ML-r²SCAN+rVV10 predicts that Y20Si2Ge3Te10P5 (space group Pnma) has a compression modulus of 73 GPa.

ML-r²SCAN predicts that Mn5Te8 (space group F-43m) has a compression modulus of 37.2 GPa.

ML-r²SCAN predicts that B12 Ni2 Sr2 W9 Zn11 (space group Amm2) has a compression modulus of 160 GPa.

ML-r²SCAN+U+rVV10 predicts that Cl4 Cr1 Li2 (space group P-6m2) has a compression modulus of 30.6 GPa.

ML-r²SCAN gives Al2 Ga2 Nd1 (space group I4/mmm) a compression modulus of 80 GPa.

ML-r²SCAN predicts that TiPd4 (space group I4/m) has a compression modulus of 189 GPa.

ML-r²SCAN predicts that Fe3Ga3Si2 (space group P3m1) has a compression modulus of 132 GPa.

ML-r²SCAN predicts that Mg4Ni3Mn (space group Pmm2) has a compression modulus of 77 GPa.